Surrogate-model predictions.

C12H10Cl2N2Zn in P-1 | ML-r²SCAN | r2SCAN-calculated gap in the absence of spin-orbit effects: 2.5 eV
KCoAg2MoO6 in Fd-3m | ML-r²SCAN | r2SCAN-calculated gap in the absence of spin-orbit effects: 1.6 eV
Rb4SrO3 in Pbca | ML-r²SCAN | r2SCAN-calculated gap in the absence of spin-orbit effects: 2.0 eV
Zn2SnF8 in P-4m2 | ML-r²SCAN | r2SCAN-calculated gap in the absence of spin-orbit effects: 3.9 eV